Output of a DFT surrogate for real and hypothetical materials (not simulated directly):

ML-r2SCAN meta-GGA gives Ti4Cr3In (Pmmm) a K/μ of 1.93. ML-r2SCAN meta-GGA gives MgAl2Ge2As6 (C2/m) a K/μ of 1.69. ML-r2SCAN meta-GGA gives Ba₂YGaO₅ (Imma) a K/μ of 1.89. ML-r2SCAN+rVV10 predicts that BaSrCa₂Sn₄Se₈ (P2₁) has a K/μ of 1.83. ML-r2SCAN meta-GGA gives TiZr5N6 (C2/m) a K/μ of 1.67. ML-r2SCAN meta-GGA gives Ga4CoSn4Ru3Au12 (P3m1) a K/μ of 4.18. ML-r2SCAN meta-GGA gives La2MnIr4P3 (P-4m2) a K/μ of 2.18. ML-r2SCAN meta-GGA predicts that Pa₃Ir₃Te₈ (R-3m) has a K/μ of 2.41. ML-r2SCAN meta-GGA gives V₆MnRu (Amm2) a K/μ of 2.46. ML-r2SCAN meta-GGA gives La6NiGa (R-3m) a K/μ of 2.59. ML-r2SCAN+U gives Li₄PbNiO₆ (C2) a K/μ of 1.75. ML-r2SCAN+rVV10 predicts that CuMnSnTe₃ (P2₁/m) has a K/μ of 2.40. ML-r2SCAN meta-GGA predicts that Ta₃V₃Ni₂ (R32) has a K/μ of 2.17. ML-r2SCAN meta-GGA gives MnPdCuZn (R3m) a K/μ of 3.59. ML-r2SCAN meta-GGA predicts that Ba2ZrO4 (I4/mmm) has a K/μ of 1.90. ML-r2SCAN meta-GGA predicts that FeRh5Si6 (Immm) has a K/μ of 2.90.